Approximate values from a learned model for real and hypothetical materials (not simulated directly).

ML-r2SCAN and r2SCAN+rVV10 run on BiAlSe3 (Cmc21) finished: birefringence Δn = 0.500
ML-r2SCAN and HSE06 run on Ca2Gd2Ge4O13 (R32) finished: birefringence Δn = 0.023
ML-r2SCANh, of the electrons alone, at long wavelengths run on Pd2Nb2O7 (P21) finished: birefringence Δn = 0.217
ML-r2SCAN and r2SCAN+rVV10 run on ordered Ba0.2Sr0.8S (Immm) finished: birefringence Δn = 0.001
ML-HSE run on LuNb3O9 (P21) finished: birefringence Δn = 0.098
ML-r2SCAN+U and PBEsol+U run on Mn2CoTeO6 (C2/c) finished: birefringence Δn = 0.092
ML-HSE run on BiFe2ScO6 (P2) finished: birefringence Δn = 0.100
ML-r²SCAN run on Ca6TiO8 (P-1) finished: birefringence Δn = 0.017
ML-r²SCAN run on Sb2ZrO5 (P21/c) finished: birefringence Δn = 0.122
ML-HSE run on CaAgSF (P4/nmm) finished: birefringence Δn = 0.181
ML-HSE run on BaZn4S5 (I4/mmm) finished: birefringence Δn = 0.055
ML-HSE run on Ca2MgP2 (Cmc21) finished: birefringence Δn = 0.038
ML-HSE06, on the structure from r2SCAN+U, of the electrons alone, at long wavelengths run on CaAg2CoF6 (P21/c) finished: birefringence Δn = 0.009
ML-HSE run on Mn(OCs)2 (P-3m1) finished: birefringence Δn = 0.042
ML-r²SCAN run on Sr2NbN3 (C2/c) finished: birefringence Δn = 0.104
ML-r2SCAN, of the electrons alone, at long wavelengths run on HBO2 (metaboric acid) (C2) finished: birefringence Δn = 0.089